# ML estimates for known or invented materials

HfIr3 on c-BN(110) by ML-r2SCAN with HSE06 band edges (remark: this method failed a lab check) -> hole barrier 2.70 eV
Hf5Si3 on Si(111), with segregated As by ML-r2SCAN with HSE06 band edges (remark: this method failed a lab check) -> hole barrier 0.76 eV
Ni2Si–AlN(10-10) interface by ML-r2SCAN with HSE06 band edges (remark: this method failed a lab check) -> hole barrier 2.94 eV
WB on GaN(0001) by ML-r2SCAN with HSE06 band edges (remark: this method failed a lab check) -> hole barrier 1.94 eV
ScGa2–Si(110) interface by ML-r2SCAN with HSE06 band edges (remark: this method failed a lab check) -> hole barrier 0.77 eV
TiCu2Al–GaN(000-1) interface by ML-r2SCAN with HSE06 band edges (remark: this method failed a lab check) -> hole barrier 2.54 eV
Li–GaN(000-1) interface by ML-r2SCAN with HSE06 band edges (remark: this method failed a lab check) -> hole barrier 2.52 eV
WIr3 on ZnSe(110) by ML-r2SCAN with HSE06 band edges (remark: this method failed a lab check) -> hole barrier 1.51 eV
V3B2–SiGe(110) interface by ML-r2SCAN with HSE06 band edges (remark: this method failed a lab check) -> hole barrier 0.39 eV
CaSi–diamond(110) interface by ML-r2SCAN with HSE06 band edges (remark: this method failed a lab check) -> hole barrier 1.29 eV
Hf5Sn3–Si(111) interface by ML-r2SCAN with HSE06 band edges (remark: this method failed a lab check) -> hole barrier 0.74 eV
Ni3Sn4 on SiGe(001) by ML-r2SCAN with HSE06 band edges (remark: this method failed a lab check) -> hole barrier 0.26 eV